Estimates for ideal, clean interfaces

ML-predicted r²SCAN+rVV10 gives Fm-3m KCl(100) on Pm-3m CsBr(110) a work per unit area to separate the interface into two free surfaces of 0.23 J m-2.

ML-predicted r²SCAN+rVV10 predicts that P6/mmm YCu5(0001) on a P63mc KSnAs(10-10) substrate (remark: this method failed a lab check: work of separation) has a work per unit area to separate the interface into two free surfaces of 1.33 J m-2.

ML-predicted r²SCAN+rVV10 predicts that CuZn(110) in contact with HfSi2(101) (C49 type) (remark: this method has passed no lab check, and failed one on pairs that react) has a reversible work per unit area to separate the interface into two free surfaces of 2.47 J m-2.

ML-predicted r²SCAN+rVV10 gives Pmmn RuB2(110) on Pm-3m KMgF3(110) (remark: this method failed a lab check: work of separation) a work per unit area to separate the interface into two free surfaces of 1.06 J m-2.

ML-predicted r²SCAN+rVV10 predicts that Pbam Y4C5(010) on a P63/mmc Mg(0001) substrate has a work per unit area to separate the interface into two free surfaces of 1.72 J m-2.

ML-predicted r²SCAN+rVV10 gives R3c LiNbO3(11-20) on a P63/m PrBr3(11-20) substrate a work per unit area to separate the interface into two free surfaces of 0.43 J m-2.

ML-predicted r²SCAN+rVV10 gives P4/mbm Nb3B2(111) on a Pnma Ni2Si(101) substrate a work per unit area to separate the interface into two free surfaces of 4.52 J m-2.

ML-predicted r²SCAN+rVV10 predicts that P213 CoSi(110) on a Fm-3m LiBr(110) substrate (remark: this method failed a lab check: work of separation) has a work per unit area to separate the interface into two free surfaces of 0.3 J m-2.

ML-predicted r²SCAN+rVV10 predicts that Pm-3m Ti3AlN(111) on a Fm-3m Al(110) substrate has a work per unit area to separate the interface into two free surfaces of 2.94 J m-2.

ML-predicted r²SCAN+rVV10 gives P-6m2 InSe(0001) on a P-3m1 MgI2(0001) substrate a work per unit area to separate the interface into two free surfaces of 0.22 J m-2.

ML-predicted r²SCAN+rVV10 gives P-6m2 MoC(10-10) on a Fm-3m Ni(110) substrate a work per unit area to separate the interface into two free surfaces of 4.44 J m-2.

ML-predicted r²SCAN+rVV10 gives Fm-3m RbBr(100) on a Pnma P2O5(100) substrate a work per unit area to separate the interface into two free surfaces of 0.16 J m-2.

ML-predicted r²SCAN+rVV10 predicts that Im-3m Na(110) on a P63/mmc Pt2Si3(0001) substrate has a work per unit area to separate the interface into two free surfaces of 1.64 J m-2.

ML-predicted r²SCAN+rVV10 predicts that Sr(001) in contact with LaAlO3(10−14) (rhombohedral perovskite type) (remark: this method failed a lab check: a work of adhesion's change between two substrates) has a reversible work per unit area to separate the interface into two free surfaces of 0.99 J m-2.

ML-predicted r²SCAN+rVV10 predicts that Pm-3m PrB6(111) on a Cmcm Ca3VN3(010) substrate (remark: this method failed a lab check: work of separation) has a work per unit area to separate the interface into two free surfaces of 1.09 J m-2.

ML-predicted r²SCAN+rVV10 predicts that C2221 BaNb2O6(010) on R3m GeTe(11-20) has a work per unit area to separate the interface into two free surfaces of 0.55 J m-2.

ML-predicted r²SCAN+rVV10 predicts that P4/nmm ThOTe(001) on a Pm-3m CsAu(110) substrate has a work per unit area to separate the interface into two free surfaces of 0.34 J m-2.

ML-predicted r²SCAN+rVV10 gives P6/mmm YSi2(11-20) on an Im-3m Nb(110) substrate a work per unit area to separate the interface into two free surfaces of 3.19 J m-2.

ML-predicted r²SCAN+rVV10 gives Fm-3m Ag(111) on a Fd-3m LaNi2(100) substrate a work per unit area to separate the interface into two free surfaces of 2.21 J m-2.

ML-predicted r²SCAN+rVV10 gives Pmmn Ag3Sn(001) on Pnnm NiSb2(010) a work per unit area to separate the interface into two free surfaces of 1.22 J m-2.

ML-predicted r²SCAN+rVV10 predicts that P21/c Pt5Se4(001) on a Pm-3m YbHg(110) substrate has a work per unit area to separate the interface into two free surfaces of 2.37 J m-2.

ML-predicted r²SCAN+rVV10 predicts that P4/mmm TiAl(001) on a Cmc21 Ca3Ti2O7(100) substrate (remark: this method failed a lab check: work of separation) has a work per unit area to separate the interface into two free surfaces of 1.96 J m-2.

ML-predicted r²SCAN+rVV10 gives I4/mmm Pt2Si(100) on a P42/mnm MgH2(110) substrate (remark: this method failed a lab check: work of separation) a work per unit area to separate the interface into two free surfaces of 1.39 J m-2.

ML-predicted r²SCAN+rVV10 gives Rh(111) on TeO2(101) (paratellurite structure) (remark: this method failed a lab check: a work of adhesion's change between two substrates) a reversible work per unit area to separate the interface into two free surfaces of 1.17 J m-2.

ML-predicted r²SCAN+rVV10 predicts that P63/mmc Sr(10-11) on a Pm-3m LaMg(110) substrate has a work per unit area to separate the interface into two free surfaces of 1.04 J m-2.

ML-predicted r²SCAN+rVV10 predicts that Pm-3m NiAl(110) on a Fddd RuGa2(001) substrate (remark: this method failed a lab check: work of separation) has a work per unit area to separate the interface into two free surfaces of 3.39 J m-2.

ML-predicted r²SCAN+rVV10 predicts that P63/m Nb3Te4(10-10) on a Fd-3m ZrMo2(100) substrate has a work per unit area to separate the interface into two free surfaces of 2.41 J m-2.

ML-predicted r²SCAN+rVV10 gives R-3m PdCoO2(0001) on a Pm-3m Ni3Si(111) substrate a work per unit area to separate the interface into two free surfaces of 4.76 J m-2.

ML-predicted r²SCAN+rVV10 gives Im-3m Nb(110) on a C2/m In2Si2O7(110) substrate (remark: this method failed a lab check: work of separation) a work per unit area to separate the interface into two free surfaces of 2.81 J m-2.

ML-predicted r²SCAN+rVV10 gives Pnma Ni2Si(101) on a Fm-3m Al(110) substrate a work per unit area to separate the interface into two free surfaces of 3.11 J m-2.

ML-predicted r²SCAN+rVV10 gives I4/mmm SnF4(001) on a Pnma PbCl2(100) substrate a work per unit area to separate the interface into two free surfaces of 0.21 J m-2.

ML-predicted r²SCAN+rVV10 predicts that Pnma PtGe(101) on I4/mcm KN3(100) (remark: this method failed a lab check: work of separation) has a work per unit area to separate the interface into two free surfaces of 0.59 J m-2.